Properties predicted by machine learning for materials that may not exist (not simulated directly):

formula; symmetry; case; method; remark; result
Ni2In3 on InGaAs2(110); -; -; ML-r2SCAN; -; specific interface energy γi 0.8 J m-2
InNi/amorphous HfO2 interface; -; -; ML-r2SCAN; "a learned potential made the glass; this method failed a lab check"; WF_eff 4.0 eV
Al(100) on ZnTiO3(10-14); -; -; ML-r2SCAN+rVV10 with HSE06 band edges; this method failed a lab check; n-type Schottky barrier 0.7 eV
SnPb2O6; Pbcn, No. 60; -; ML-r2SCANh; -; static εr 16
amorphous Si89Ti6Al5 oxide; -; -; ML-r2SCAN; a learned potential made the glass; estimated E_gap (incl. tail states) 3.8 eV
La2GeO4Se; Pbcm, No. 57; -; ML-r2SCAN; without LO-TO splitting; top zone-centre optical mode 773 cm^-1
Ca2ScSiC; Cmcm; -; ML-r2SCAN; -; estimated Eg 0.0 eV
amorphous Si53Al34Y13 oxynitride with 36% N; -; -; ML-r2SCAN; a learned potential made the glass; ΔE_form -2.4 eV atom⁻¹
monolayer ZrS2 on Ta(110); -; -; ML-r2SCAN+rVV10; -; Wad (unrelaxed) 3.1 J m-2
Ca6Zr2Sc7Tc3Te4; Pmm2, No. 25; -; ML-r2SCAN; -; incompressibility 54 GPa
interface of ZnS0.3125Se0.6875 with Al0.6875Ga0.3125As, pseudomorphic on ZnSe0.9375Te0.0625(001); -; -; ML-HSE06 with spin–orbit coupling; this method failed a lab check; valence band offset (ZnS0.3125Se0.6875 relative to Al0.6875Ga0.3125As) -0.7 eV
L12 HoAl3(211) surface; -; -; ML-RPBE; -; DFT-RPBE adsorption energy E_ads of H -0.3 eV
interface of AgTaO3 with La0.5Y0.5ScO3, pseudomorphic on BiIn0.75Ga0.25O3(001); -; -; an ML model of a dielectric-dependent hybrid with spin–orbit coupling; this method failed a lab check; valence band offset (AgTaO3 relative to La0.5Y0.5ScO3) 0.6 eV
film of Bi2Te3(0001) on BaWO4(001); -; -; ML-r2SCAN+rVV10; this method failed a lab check; work of separation (WoS) 0.3 J m-2
NiRuGa2; Imma, No. 74; -; ML-r2SCAN; -; unscreened plasma frequency 4.0 eV
amorphous Ni66Zr20Si7Ge7 oxide; -; -; ML-r2SCAN with HSE06's shift; "a learned potential made the glass; this method failed a lab check"; estimated Tauc-plot optical bandgap 4.5 eV
YPd3/Si(111) interface, with P segregation; -; -; ML-r2SCAN with HSE06 band edges; this method failed a lab check; n-type Schottky barrier 0.5 eV
Ta35Al9V3C15; F222, No. 22; -; ML-HSE06; -; estimated Eg 0.0 eV
Be4OS3; P-43m, No. 215; S vacancy (V(S)) diffusion, ion charge: -2, path: the easiest; ML-r2SCAN on a learned potential's paths; -; migration barrier 2.1 eV
P-3m1 La2O2S(0001) on F-43m InP(100), fit 2; -; -; ML-r2SCAN+rVV10; this method failed a lab check; work of separation (WoS) 0.9 J m-2
Cu15In4BiS20; I-4, No. 82; -; ML-r2SCAN+rVV10; -; shear modulus G 22 GPa
Al3Ru/amorphous ZrO2 interface; -; -; ML-r2SCAN; "a learned potential made the glass; this method failed a lab check"; WF_eff 3.6 eV
interface of AlP with Al0.8125Ga0.1875As, pseudomorphic on GaAs(001); -; -; ML-HSE06 with spin–orbit coupling; this method failed a lab check; conduction band offset (Al0.8125Ga0.1875As relative to AlP) 0.5 eV
BaAgScF6; P-31c; (10-12) surface; ML-r2SCAN+rVV10; -; ionisation energy 6.1 eV